Estimated by a model fitted to DFT

## cubic Ag3PO4(110) on a cubic MgAl2O4(110) substrate
ML-predicted r²SCAN+rVV10 results
interface separation energy: 1.22 J/m2

## orthorhombic SrCaSi(001) on a trigonal AgScSe2(10-14) substrate
ML-predicted r²SCAN+rVV10 results
interface separation energy: 1.45 J/m2

## cubic BaMoO3(100) on a hexagonal Mg(0001) substrate
ML-predicted r²SCAN+rVV10 results
interface separation energy: 1.42 J/m2

## Ce(111) on YVO4(100) (zircon structure)
ML-predicted r²SCAN+rVV10 results
remark: this method failed a lab check: a work of adhesion's change between two substrates
work of interfacial separation per unit area: 1.76 J/m2

## Pbam Y4C5(110) on Fm-3m ScSe(100)
ML-predicted r²SCAN+rVV10 results
interface separation energy: 1.16 J/m2

## monoclinic Sc2Si2O7(110) on a cubic CeO2(111) substrate
ML-predicted r²SCAN+rVV10 results
interface separation energy: 1.48 J/m2

## rock-salt ThSe(100) on a monoclinic LaVO4(010) substrate
ML-predicted r²SCAN+rVV10 results
remark: this method failed a lab check: work of separation
interface separation energy: 1.04 J/m2

## hexagonal AlB2(10-11) on a fcc Au(110) substrate
ML-predicted r²SCAN+rVV10 results
interface separation energy: 2.62 J/m2

## cubic ScAuSn(110) on a tetragonal MgH2(110) substrate
ML-predicted r²SCAN+rVV10 results
interface separation energy: 1.26 J/m2

## tetragonal K2HgO2(001) on a chalcopyrite CaGeN2(001) substrate
ML-predicted r²SCAN+rVV10 results
interface separation energy: 0.83 J/m2

## ZrSi2-type HfGe2(010) on a wurtz-stannite Cu2HgSiS4(010) substrate
ML-predicted r²SCAN+rVV10 results
remark: this method failed a lab check: work of separation
interface separation energy: 1.26 J/m2

## TiO2(110) (P42/mnm) on an orthorhombic Cs2P3(111) substrate
ML-predicted r²SCAN+rVV10 results
interface separation energy: 0.61 J/m2

## tetragonal Ta2Si(112) on a rhombohedral LiRhO2(0001) substrate
ML-predicted r²SCAN+rVV10 results
remark: this method failed a lab check: work of separation
interface separation energy: 2.02 J/m2

## fcc Co(110) on a cubic Ca(100) substrate
ML-predicted r²SCAN+rVV10 results
interface separation energy: 2.63 J/m2

## Nb(110)/4H-type SiC(11−20) interface
ML-predicted r²SCAN+rVV10 results
remark: this method failed its lab check
work of interfacial separation per unit area: 4.05 J/m2

## AgMg(110)/Mo-terminated Mo2B(001) interface
ML-predicted r²SCAN+rVV10 results
remark: this method has passed no lab check, and failed one on pairs that react
work of interfacial separation per unit area: 3 J/m2